Machine-learning estimates, not calculations

formula, space group, case, method, remark, result
monoclinic HfO2, -, interstitial Na next to an O interstitial, ML-predicted HSE06, shallow levels aren't counted, +1/-1 level relative to the VBM 2.14 eV
3C-SiC, -, S in place of one C atom beside substitutional P on the C sublattice, ML-estimated HSE06, shallow levels aren't counted, E_C − ε(+2/+1) 0.21 eV
zinc-blende GaAs, F-43m, 1NN complex of a single Sb atom replacing Ga with Te on the As sublattice, estimated HSE06, shallow levels aren't counted, transition level for +3/+1 relative to the VBM 0.96 eV
alpha-Al2O3, -, substitutional Li on the Al sublattice next to Sb replacing an Al atom, ML-predicted HSE06, -, binding energy of the complex formed via Li_Al(-2) + Sb_Al(-2) → Li_Al–Sb_Al(-4) -1.2 eV
monoclinic ZrO2, -, extra K atom between lattice sites immediately neighbouring Hf on the Zr sublattice, ML-HSE06, -, fixed-charge binding energy (q = +1) 0.05 eV
beta-Ga2O3, -, vacant Ga site beside Ca substituting for Ga, estimated HSE06, shallow levels aren't counted, location of ε(-2/-3) above the valence band edge 2.28 eV
wurtzite AlN, -, nearest-neighbour configuration of a single C interstitial and the Mn_Al substitutional defect, surrogate HSE06, -, charge-conserving binding energy for Mn_Al(0) + C_i(+2) → Mn_Al–C_i(+2) 1.02 eV